Estimates for ideal, clean interfaces

At the ML-predicted r2SCAN+rVV10 level, Pnma Cr3C2(001) on Fd-3m LaRu2(110) shows a work of separation of 4.3 J/m².

According to ML-predicted r2SCAN+rVV10, Cmcm CaAg(010) on Cmcm Pd3S(111) has a work of separation of 2.6 J/m².

At the ML-predicted r2SCAN+rVV10 level, a Pm-3m VTc(110)/Pm-3m RuAl(100) stack shows a work of separation of 5.7 J/m².

At the ML-predicted r2SCAN+rVV10 level, a Fd-3m PrMg2(111)/P6_3/mmc Mg(10-11) stack shows a work of separation of 1.6 J/m².

According to ML-predicted r2SCAN+rVV10, Immm Ti3B4(001) on F-43m AlAs(110) (remark: this method failed a lab check: work of separation) has a work of separation of 2.1 J/m².

According to ML-predicted r2SCAN+rVV10, a R-3m TlBiS2(10-14)/Fm-3m NaBr(100) stack has a work of separation of 0.5 J/m².

At the ML-predicted r2SCAN+rVV10 level, a Fm-3m Ir(111)/F-43m InP(111)B stack (remark: this method failed a lab check: work of separation) shows a work of separation of 3.4 J/m².

At the ML-predicted r2SCAN+rVV10 level, I4/mcm Ta5Ge3(110) on P2/c MgWO4(010) (remark: this method failed a lab check: work of separation) shows a work of separation of 1.5 J/m².

According to ML-predicted r2SCAN+rVV10, AgMg(110) bonded to rutile-structured TiO2(101) (remark: this method failed a lab check: a work of adhesion's change between two substrates) has a work of separation of 1.5 J/m².

At the ML-predicted r2SCAN+rVV10 level, a P2_13 CoSi(100)/I-4 ZnAl2Te4(100) stack (remark: this method failed a lab check: work of separation) shows a work of separation of 0.7 J/m².

According to ML-predicted r2SCAN+rVV10, a R-3c Zr3O(10-11)/Pm-3m PrHg(100) stack has a work of separation of 2.6 J/m².

At the ML-predicted r2SCAN+rVV10 level, an I4_1/amd WB(001)/P-3m1 BaMg2Sb2(10-11) stack (remark: this method failed a lab check: work of separation) shows a work of separation of 1.1 J/m².